ML-DFT (r2SCAN) predicts that V₂RuMgC (P4/mmm, No. 123) has a predicted band gap of 0.00 eV.

ML-DFT (r2SCAN) predicts that IrPdCuSn (F4̄3m, No. 216) has a predicted band gap of 0.00 eV.